crystal	functional	remark	barrier height ΦBn [eV]
Ag(110)/ML GaTe contact	ML-r2SCAN+rVV10 with HSE06 band edges	this method failed a lab check	0.39
TaSe2/ML PbI2 contact	ML-r2SCAN+rVV10 with HSE06 band edges	this method failed a lab check	1.36